Formula & Symmetry & Theory & Universal anisotropy index \\
\hline
CrVO2Br2 & Pmm2, orthorhombic & ML-r2SCAN+U & 5 \\
Ti6IrMg & Pm-3, cubic & ML-r2SCAN & 0.6 \\
AsO3 & P6_322, hexagonal & ML-r2SCAN & 0.5 \\
CaI2 & P-3m1 & ML-r2SCAN+rVV10 & 1.7 \\
TiPtAg & I4mm, tetragonal & ML-r2SCAN & 2.6 \\
Cu3MoY6 & R3, rhombohedral & ML-r2SCAN & 0.21 \\
NiPtAuAl & P3m1 & ML-r2SCAN & 1.6 \\
VMnRuRh & F-43m, cubic & ML-r2SCAN & 0.13 \\
SrCrO(BO3) & Pnma, orthorhombic & ML-r2SCAN+U & 1.2 \\
CdNi2Pd9 & P4/mmm, tetragonal & ML-r2SCAN & 1.1 \\
Sr2SiO5 & P-1 & ML-r2SCAN & 1.3 \\
VFe6SnGe2 & P2_1, monoclinic & ML-r2SCAN & 0.5 \\
SrIrAs2 & R-3m & ML-r2SCAN & 1.0 \\
La2AuRu4As3 & P-4m2, tetragonal & ML-r2SCAN & 0.21 \\
Zr2Li9Sb & P4/mmm, tetragonal & ML-r2SCAN & 2.1 \\
Sc3Cu2Mg7 & R-3m & ML-r2SCAN & 0.21 \\